Please note that all values here are machine-learned estimates of the indicated method's results, not actual calculations or measurements. Some random noise has been added.

Estimated DFT-HSE06 E_bind for neutral defects (positive means attraction) for a pair made of aluminum on the silicon site and nitrogen on the germanium site in zinc-blende SiGe (F-43m, modeled as an ordered alloy): 2.1 eV.
Question: For Au(111) on lithium niobate-type LiTaO3(10-10) with H at 0.30 monolayer coverage where the two meet (remark: this method failed a lab check: a work of adhesion's change between two substrates), what is the film-substrate work of separation (including relaxation, with the impurity remaining on the surface where it is more stable) in estimated r2SCAN+rVV10? Answer: 0.5 J m⁻².
The estimated DFT-HSE06 binding energy (positive if they attract) (between neutral defects) for Ge on Si's site next to Te on Si's site in diamond cubic Si (Fd-3m) is about 0.84 eV.
Estimated DFT-HSE06 puts the binding energy (cost of moving the two defects far apart, all species neutral) for one H atom adsorbed on the sheet adjacent to P at a site normally held by Mo in 1L MoTe2 at 1.73 eV.
Method: estimated DFT-r2SCAN; property: dopant segregation energy; structure: the Sc5Si3 (Mn5Si3 type)/Ge(001) heterointerface hosting one Na atom in an interstitial position (remark: an idealized interface); value: about -1.45 eV.
Density functional theory with estimated DFT-r2SCAN puts the solute segregation energy (energy with the dopant at its preferred interface site less that with it in the semiconductor) for the YIn3 (relaxed from COD 1539399)/Si(110) heterointerface hosting the Pt_i defect (remark: an idealized interface) at -2.9 eV.
Here the interfacial work of separation (both surfaces relaxed, impurity retained by the one that binds it more strongly) for a film of Al3Sc(111) on B-terminated aluminium diboride-type HfB2(0001) with 0.75 ML of C at the interface (remark: not checked against measurements) is given by estimated DFT-r2SCAN as 1.5 J m⁻².
The relaxed adhesion energy (work per area to split the interface, minimized over which surface keeps the impurity) that estimated DFT-r2SCAN assigns to the Pd(001)/W-terminated CuAl2-type W2B(001) junction incorporating 9.7 atoms/nm² of C (remark: not checked against measurements) is about 3.32 J m⁻².
The binding energy (neutral pair from neutral constituents, positive means attraction) obtained with estimated DFT-HSE06 for interstitial Ta next to interstitial W in HfZrO4 (Pc, an ordered alloy) is about 1.1 eV.
